However they are worded, all statements below give machine-learned estimates of the named method's results, not calculations or measurements. Some random noise has been added.

Note that the surrogate HSE06 interstitial binding energy (relative to the existing neutral cluster and a distant neutral interstitial, positive if bound) for an extra Ru atom between lattice sites held at a vacant site bordered by four Sb in substitutional positions in Si is 1.1 eV.
The table lists the surrogate HSE06 binding energy (drop in energy from two distant neutral defects to one neutral pair) for the first-neighbour pair formed by one Pt atom in an interstitial position and the Fe-on-Ge substitution in germanium as about 1.6 eV.
The surrogate HSE06 number for the neutral complex binding energy of a defect pair in germanium with the W interstitial next to the Ni-on-Ge substitution is 1.8 eV.
If surrogate HSE06 is used for an extra Pt atom between lattice sites adjacent to the Cr_Si substitutional defect in SiGe, the resulting neutral-pair binding energy (positive when the pair is more stable than its separate neutral parts) is 1.83 eV.
For one Hf atom in place of a host Ge atom adjacent to one In atom in place of a host Ge atom in SiGe, we find the surrogate HSE06 pair dissociation energy (energy needed to split the neutral pair into isolated neutral defects) to be 0.4 eV.
Checked the surrogate HSE06 trap binding energy (last interstitial only, all species neutral, positive if trapped) for an extra Cl atom between lattice sites added to a monovacancy with three C substituted in its first shell in silicon and got 4.7 eV.
For the incremental binding energy (separate cluster and interstitial minus the combined complex, all neutral) for the Sc_i defect attached to a cluster of four In substituted next to a vacancy in Si, the surrogate HSE06 value is about 1.51 eV.
For the complex binding energy (sum of the two neutral formation energies minus that of the neutral pair) for a single Ta interstitial and the S_i defect in adjacent positions in the SiGe, ordered as zinc blende (the real alloy is random) lattice, the surrogate HSE06 value is about 1.0 eV.
Here the neutral binding energy (referenced to the two isolated neutral defects, positive if pairing is favoured) for an interstitial Ru atom next to the Cu_i defect in silicon is given by surrogate HSE06 as about 0.76 eV.
The table lists the surrogate HSE06 stepwise interstitial binding energy for the Li interstitial held at the vacancy-centred AlV cluster in Ge (Fd-3m) (remark: all defects neutral) as 1.31 eV.
The binding energy obtained with surrogate HSE06 for substitutional Pt on the Si site and Ta substituting for Si side by side in silicon (remark: all defects neutral) is 1.9 eV.
Next is a vacancy decorated with two Bi on adjacent substitutional sites in Ge with an interstitial Ti atom attached, where surrogate HSE06 puts the interstitial detachment energy (cost of moving the added interstitial far from the cluster, all species neutral) at 2.0 eV.
